Machine-learning estimates, not calculations

Task: estimate the ML-estimated HSE06 result for interstitial Na beside the O vacancy in polar orthorhombic HfO2.
Answer: pair binding energy at total charge -1 1.45 eV

Q: What does surrogate HSE06 give for Mn at an interstitial site next to W on the In sublattice in zinc-blende InP?
A: The charge-conserving binding energy for W_In(+2) + Mn_i(+1) → W_In–Mn_i(+3) is -0.2 eV.